Surrogate-model predictions

film of tetragonal Pd4Se(100) on cubic GaN(110) by estimated r²SCAN+rVV10 (remark: this method failed a lab check: work of separation) -> work of separation 2.34 J/m²
film of orthorhombic BaPd(010) on cubic CoAl(110) by estimated r²SCAN+rVV10 -> work of separation 1.55 J/m²
Pm-3m NbO(100) on Fm-3m SrO(100) by estimated r²SCAN+rVV10 (remark: this method failed a lab check: work of separation) -> work of separation 1.01 J/m²
Li(110) bonded to HfO2(−111) (baddeleyite type) by estimated r²SCAN+rVV10 (remark: this method failed a lab check: a work of adhesion's change between two substrates) -> work of separation 1.27 J/m²
film of monoclinic Pt3Si(110) on rhombohedral ZnSnF6(01-12) by estimated r²SCAN+rVV10 (remark: this method failed a lab check: work of separation) -> work of separation 0.5 J/m²
film of cubic Ir3Ge7(110) on rhombohedral NaInSe2(10-14) by estimated r²SCAN+rVV10 (remark: this method failed a lab check: work of separation) -> work of separation 0.95 J/m²
film of cubic Fe(100) on face-centered cubic Al(111) by estimated r²SCAN+rVV10 -> work of separation 4.21 J/m²
film of cubic AuZn(110) on face-centered cubic Al(100) by estimated r²SCAN+rVV10 -> work of separation 2.18 J/m²
P4/nmm InBi(001) on Fd-3m TiW(100) [bcc (100)] by estimated r²SCAN+rVV10 -> work of separation 2.5 J/m²
film of monoclinic As2Te3(001) on rhombohedral NaTmS2(10-14) by estimated r²SCAN+rVV10 -> work of separation 0.38 J/m²
film of SiO2(101) [I-42d] on hexagonal BaAgSb(0001) by estimated r²SCAN+rVV10 -> work of separation 1.71 J/m²
film of B1 ErAs(100) on cubic SrSe(100) by estimated r²SCAN+rVV10 (remark: this method failed a lab check: work of separation) -> work of separation 0.53 J/m²
film of orthorhombic HfSi2(010) on monoclinic Ta2Se3(10-1) by estimated r²SCAN+rVV10 -> work of separation 1.71 J/m²
film of hexagonal TaB2(10-11) on body-centered cubic V(100) by estimated r²SCAN+rVV10 -> work of separation 4.48 J/m²
P4/nmm InBi(001) on P-6m2 InSe(0001) by estimated r²SCAN+rVV10 (remark: this method failed a lab check: work of separation) -> work of separation 0.24 J/m²
film of hexagonal Nb2AlC(0001) on orthorhombic PdGe(111) by estimated r²SCAN+rVV10 -> work of separation 4.04 J/m²